Estimates, from a fitted model

For each compound: ML-estimated linear thermal expansion coefficient [10⁻⁶/K]; ML-estimated Debye θ [K]
Gd2RbH7 | 18.2 302
In4TaSc3O13 | 8.6 478
Cs3AgMo2O8 | 26.0 184
Mo6H2O11 | 9.0 502
monoclinic Al2PbGe2O8 [C2/c] | 3.2 363
Sr0.9Ca0.1CO3 | 22.8 415
Ti2Lu2Te7 | 15.0 173
Al4Si0.8Ge0.2C4 | 7.1 800
BaCu(CO3)2 | 15.8 321
ZrBe13 | 8.7 993
LuOF | 12.4 380
Zn0.75Cu0.25NaF2.8O0.1 | 17.0 394
orthorhombic Ga2AlGe2 [Immm] | 16.0 273
HfC0.873N0.097 | 7.3 548
Lu1.94Er0.06O3 [Ia-3] | 7.9 385
Tl2Cs3Br3Cl2 | 35.9 111
CsCl0.92F0.08 | 46.7 162
Cr2TiNa6BaF18 | 21.2 369
CsBaBr3 | 38.5 142
BiTa3O9 | 5.3 384
Sc0.3Zr0.7 | 7.9 295
Sn2FeBr3O4F7 | 18.4 221
hexagonal Pd6Sb2B [P-62m] | 14.8 206
Sr3Nb | 21.9 140
IrSb2.98In0.02Pt0.004 | 7.8 262
CrGaSeO6 | 8.5 531
PdCoNa2O4 | 12.1 485
FeNiCoLu | 11.4 289
Pr2Cs2Ge3 | 20.1 159
VSn3 | 15.0 245
Mn2.2Zn0.8O4 [I41/amd] | 8.6 505
Hf3N | 6.7 275